Neural-network predictions for materials that may not exist (not simulated directly).

trigonal Sn2Sc6O (P-3m1), (10-10) facet; ML-r²SCAN+rVV10; vacuum work function 3.77 eV
La3Pd4Al7 (C2/m), (112) surface; ML-r²SCAN+rVV10; vacuum work function 3.70 eV
orthorhombic AlPd2Ca2 (Immm), (010) facet; ML-DFT-r2SCAN; vacuum work function 3.26 eV
La4NiCTe2 (R-3m), (01-11) surface; ML-DFT-r2SCAN; vacuum work function 2.92 eV